| compound | space group | system | functional | remark | transition level above valence band (+1/0) [eV] |
|---|---|---|---|---|---|
| CuZn₂F₆ | P4₂/mnm, #136 | praseodymium at the zinc position (PrZn) | ML-DD-RSH-CAM | further charges may be stable; 4f levels left out | 5.95 |
| ZnPtF6 | R-3 | S on F's site | ML-r2SCAN with HSE06 band edges | further charges may be stable | 1.35 |
| ScAl2Ge9N15 | P63/m | N vacancy | ML-r2SCAN with HSE06 band edges | further charges may be stable | 2.55 |
| BiOF | P4/nmm, #129 | native bismuth interstitial (Biᵢ) | ML-r2SCAN with HSE06 band edges | further charges may be stable | 3.40 |
| Ag2CdGeTe2S2 | C2 | In on Cd's site | ML-r2SCAN+rVV10 with HSE06 band edges | further charges may be stable | 1.05 |
| CaIn4Si2Pb3Se6 | P21 | interstitial Si | ML-r2SCAN+rVV10 with HSE06 band edges | further charges may be stable | 0.48 |
| Ga₄Sb₃P | P4̄3m, #215 | germanium at the gallium position (GeGa) | ML-r2SCAN+rVV10 with HSE06 band edges | further charges may be stable | 0.60 |
| CdSnAsP | I2₁2₁2₁, #24 | magnesium at the cadmium position (MgCd) | ML-r2SCAN+rVV10 with HSE06 band edges | further charges may be stable | 0.01 |
| RuPSe | P2₁/c, #14 | bromine at the selenium position (BrSe) | ML-DD-RSH-CAM | further charges may be stable | 0.32 |
| Mg₃ZnO₄ | Pm3̄m, #221 | thulium at the zinc position (TmZn) | ML-DFT-HSE06 | further charges may be stable; 4f levels left out | 4.16 |
| ScAl₃O₆ | C2/c, #15 | tungsten at the aluminum position (WAl) | ML-DD-RSH-CAM | further charges may be stable | 5.57 |
| Ba₂Ti₄O₉F₂ | C2/m, #12 | niobium at the titanium position (NbTi) | ML-DFT-HSE06 | further charges may be stable | 3.75 |
| Tb3InO6 | Cmc21 | F on O's site | ML-DFT-HSE06 | further charges may be stable; 4f levels left out | 3.74 |
| AgIn3P2Se2 | P-4m2 | S on P's site | ML-DFT-HSE06 | further charges may be stable | 0.94 |
| LiC₂O₂ | C2/m, #12 | fluorine at the oxygen position (FO) | ML-DFT-HSE06 | further charges may be stable | 1.82 |
| RbNaHfF₆ | P3̄1c, #163 | native fluorine interstitial (Fᵢ) | ML-DFT-HSE06 | further charges may be stable | 0.88 |